Estimated by a model fitted to DFT

tetragonal AcOCl(001) covered by cubic Si(100) | ML-predicted r²SCAN+rVV10 | ideal work of separation 0.5 J/m^2
monoclinic TaAs2(20-1) covered by monoclinic Nb6C5(021) | ML-predicted r²SCAN+rVV10 | ideal work of separation 2.6 J/m^2
I4/mcm CuAl2(101) on Cmcm DyCl3(001) | ML-predicted r²SCAN+rVV10 (remark: this method failed a lab check: work of separation) | ideal work of separation 0.4 J/m^2
C40 TaGe2(10-10) covered by cubic YB6(110) | ML-predicted r²SCAN+rVV10 | ideal work of separation 3 J/m^2
tetragonal CuAlS2(110) covered by α-CdP2(100) | ML-predicted r²SCAN+rVV10 | ideal work of separation 0.8 J/m^2
rhombohedral TlBiS2(10-14) covered by hexagonal Hf(10-11) | ML-predicted r²SCAN+rVV10 (remark: this method failed a lab check: work of separation) | ideal work of separation 3.2 J/m^2
P4/mmm TaRu(101) on I-42m Cu2CdGeTe4(110) | ML-predicted r²SCAN+rVV10 (remark: this method failed a lab check: work of separation) | ideal work of separation 2.4 J/m^2
fcc Ag(100) covered by orthorhombic SrRuO3(010) | ML-predicted r²SCAN+rVV10 | ideal work of separation 1.8 J/m^2
Cu(001) on top of rock salt-structured VN(001) | ML-predicted r²SCAN+rVV10 (remark: this method has passed no lab check, and failed one on pairs that react) | ideal work of separation 1.9 J/m^2
tetragonal BiOF(001) covered by cubic SrZrO3(100) | ML-predicted r²SCAN+rVV10 | ideal work of separation 0.9 J/m^2
marcasite-type CuSe2(101) covered by CrB-type NiB(010) | ML-predicted r²SCAN+rVV10 | ideal work of separation 1.3 J/m^2
rhombohedral NaHF2(01-12) covered by rhombohedral RbHoS2(10-14) | ML-predicted r²SCAN+rVV10 | ideal work of separation 0.4 J/m^2
Ruddlesden-Popper Ba2ZrS4(001) covered by antiperovskite Sr3BiN(110) | ML-predicted r²SCAN+rVV10 | ideal work of separation 0.6 J/m^2
Pm-3m HfRu(111) on I4/mmm Sr2ZnN2(001) | ML-predicted r²SCAN+rVV10 (remark: this method failed a lab check: work of separation) | ideal work of separation 2.2 J/m^2
trigonal BaMg2As2(0001) covered by rhombohedral Ga2O3(10-11) | ML-predicted r²SCAN+rVV10 | ideal work of separation 1.7 J/m^2
R-3m RbLuSe2(10-14) on I-42d ZnSnSb2(110) | ML-predicted r²SCAN+rVV10 | ideal work of separation 0.5 J/m^2
rhombohedral KLaO2(0001) covered by hexagonal NiSb(10-11) | ML-predicted r²SCAN+rVV10 (remark: this method failed a lab check: work of separation) | ideal work of separation 0.4 J/m^2
La(001) on Re-ended ReB2(0001) (rhenium diboride structure) | ML-predicted r²SCAN+rVV10 (remark: this method has passed no lab check, and failed one on pairs that react) | ideal work of separation 2.9 J/m^2
CuAu(101) on ZnGa2O4(001) (spinel structure) | ML-predicted r²SCAN+rVV10 (remark: this method failed a lab check: a work of adhesion's change between two substrates) | ideal work of separation 1 J/m^2
monoclinic TaSb2(20-1) covered by hexagonal Ru7B3(10-10) | ML-predicted r²SCAN+rVV10 | ideal work of separation 2.8 J/m^2
tetragonal NbPd3(112) covered by NaTl-type LiGa(111) | ML-predicted r²SCAN+rVV10 | ideal work of separation 2 J/m^2
TiSi2(021) (Cmcm) covered by cubic RuAl(111) | ML-predicted r²SCAN+rVV10 | ideal work of separation 4.9 J/m^2
cubic LuNiSb(110) covered by cubic Ir3Ge7(110) | ML-predicted r²SCAN+rVV10 (remark: this method failed a lab check: work of separation) | ideal work of separation 2.5 J/m^2
tetragonal Sr3Ti2O7(001) covered by B2 TiTc(100) | ML-predicted r²SCAN+rVV10 (remark: this method failed a lab check: work of separation) | ideal work of separation 1.4 J/m^2